formula	space group	method	valence-band spin splitting [meV]
ScCa<sub>2</sub>AsS<sub>2</sub>	I4/mmm, #139	ML-r2SCAN+SOC	0.00